Machine-learning estimates, not calculations

With ML-HSE06, we obtain for Li<sub>Mo</sub>–O<sub>S</sub> in 2H-MoS<sub>2</sub> (remark: shallow levels aren't counted) a transition level above valence band (0/-1) of 0.22 eV. Calculations on As<sub>Ga</sub>–Be<sub>In</sub> in InGaZnO<sub>4</sub> (P2/m, no. 10) (ordered alloy) with ML-estimated HSE06 (remark: shallow levels aren't counted) yield a transition level above valence band (+1/-1) of 2.97 eV. With ML-HSE06, we obtain for Ge on La's site next to Ta on La's site in hexagonal La2O3 (P-3m1) (remark: shallow levels aren't counted) a transition level above valence band (-1/-2) of 4.52 eV. With ML-predicted HSE06, we obtain for Ge<sub>Ga</sub>–K<sub>Ga</sub> in hexagonal GaN (remark: shallow levels aren't counted) a transition level above valence band (0/-1) of 1.04 eV. Calculations on Si<sub>O</sub>–H<sub>i</sub> in corundum (Al<sub>2</sub>O<sub>3</sub>) with ML-HSE06 (remark: shallow levels aren't counted) yield a transition level above valence band (-1/-3) of 7.36 eV. Calculations on Ag<sub>Ga</sub>–In<sub>Ga</sub> in monoclinic Ga<sub>2</sub>O<sub>3</sub> with ML-predicted HSE06 (remark: shallow levels aren't counted) yield a transition level above valence band (+1/0) of 0.63 eV. Calculations on Al<sub>Hf</sub>–Cu<sub>i</sub> in HfO<sub>2</sub> (Pca2<sub>1</sub>, no. 29) with ML-estimated HSE06 (remark: shallow levels aren't counted) yield a transition level above valence band (+3/+2) of 0.43 eV. Calculations on Ni on C's site next to a vacancy of C in C (Fd-3m) with estimated HSE06 (remark: shallow levels aren't counted) yield a transition level above valence band (-2/-3) of 4.91 eV. Calculations on Ni<sub>Si</sub>–P<sub>C</sub> in 4H-SiC with ML-estimated HSE06 (remark: shallow levels aren't counted) yield a transition level above valence band (0/-1) of 1.7 eV. Calculations on F<sub>O</sub>–Cu<sub>i</sub> in α-quartz SiO<sub>2</sub> (P3<sub>2</sub>21, no. 154) with estimated HSE06 (remark: shallow levels aren't counted) yield a transition level above valence band (+3/+2) of 0.61 eV. Calculations on C<sub>In</sub>–La<sub>In</sub> in bixbyite In<sub>2</sub>O<sub>3</sub> (Ia-3, no. 206) with ML-predicted HSE06 (remark: shallow levels aren't counted) yield a transition level above valence band (+3/+2) of 0.1 eV. With estimated HSE06, we obtain for interstitial Co next to interstitial Co in diamond cubic Si (Fd-3m) (remark: shallow levels aren't counted) a transition level above valence band (+2/+1) of 0.64 eV.